A fitted model's guesses for known or invented materials:

| formula | space group | system | theory | remark | result |
|---|---|---|---|---|---|
| Zr4Al2RhTe4 | P4/mnc, no. 128 | - | ML-HSE06 hybrid DFT | - | estimated band gap 0.00 eV |
| Hf2Au/β-Ga2O3 (-201) interface | - | - | ML-r2SCAN meta-GGA | - | interface energy -4.03 J/m² |
| La5Au2Sb | I4/mcm | - | ML-r2SCAN meta-GGA | - | plasma frequency 2.07 eV |
| La3Mg7Tl4 | Immm, no. 71 | - | ML-r2SCAN meta-GGA | - | energy of formation -0.32 eV/atom |
| ZnIrAs | Pnma | (110) surface | ML-r2SCAN meta-GGA | - | work function 4.63 eV |
| InGa3SiTeRu | R3m, no. 160 | (01-15) surface plane | ML-RPBE | - | adsorption energy of CH3 by RPBE 0.59 eV |
| Na4NH | I41/a, no. 88 | (114) surface plane | ML-r2SCAN meta-GGA | - | surface energy 0.31 J/m2 |
| Li2Al2GaFe14Si3 | P4/mmm, no. 123 | - | ML-r2SCAN meta-GGA | - | estimated band gap 0.00 eV |
| amorphous As35Sb6Si11Te41Se7 | - | - | ML-r²SCAN+D3 | a learned potential made the glass | formation energy 0.05 eV/atom |
| amorphous Si0.69Ti0.17Sr0.14OxNy (N/(N+O) = 0.4) | - | - | ML-r2SCAN meta-GGA | a learned potential made the glass | estimated gap with tail states 2.12 eV |
| NiSO4 | Cmcm, no. 63 | - | ML-HSE06 hybrid DFT | - | electronic permittivity 3.01 |
| CuAlS2 | P-4m2 | N on S's site | ML-r²SCAN with HSE06 band edges | further charges may be stable | transition level above valence band (0/-1) 0.80 eV |
| SrSeO4 | I41/a, no. 88 | (112) surface plane, from the bulk band edges | ML-HSE06 hybrid DFT | - | ionization energy 9.02 eV |
| Ru3PtAl4 | R-3m, no. 166 | - | ML-r2SCAN meta-GGA | - | plasma frequency 5.97 eV |
| amorphous MgO-Ta2O5-ZnO-La2O3 (22.1 mol% ZnO, 17.2 mol% Ta2O5 and 5.5 mol% La2O3, balance MgO) | - | - | ML-r²SCAN+rVV10 | a learned potential made the glass | formation energy -2.89 eV/atom |
| KCa6Be3InSb9P | P21/c, no. 14 | - | ML-r2SCAN meta-GGA | - | shear modulus 25.9 GPa |
| La2Mg3Si3O12 | I41/acd, no. 142 | (103) surface plane | ML-r2SCAN meta-GGA | - | ionization energy 5.43 eV |
| SrCa3Pb2Sn2Po6Te2 | Fmmm, no. 69 | - | ML-r2SCAN meta-GGA | - | shear modulus 22.4 GPa |
| LaRu2 on 4H-SiC(000-1) | - | - | ML-r²SCAN with HSE06 band edges | this method failed a lab check | electron barrier 1.44 eV |
| AlSb/ZnS interface grown on ZnTe(110) | - | - | ML-HSE06 with spin–orbit coupling | this method failed a lab check | hole barrier from the first layer into the second 1.29 eV |
| 1L ZrNCl/PdTe2 interface | - | - | ML-r²SCAN+rVV10 with HSE06 band edges | this method failed a lab check | electron barrier 0.28 eV |
| 4H-SiC channel with a DyO1.09N0.27 dielectric | - | - | ML-r²SCAN with hybrid band edges | a learned potential made the glass; this method failed a lab check; 4f levels left out | electron barrier -0.30 eV |
| Pm-3n Nb3Au (111)/Fdd2 PdF4 (010) stack | - | - | ML-r²SCAN+rVV10 | this method failed a lab check | work of separation 6.52 J/m² |
| amorphous HfO2-MgO-ZrO2 (25 mol% MgO and 12 mol% ZrO2, balance HfO2) | - | - | ML-r2SCAN meta-GGA | a learned potential made the glass | static dielectric constant 18.4 |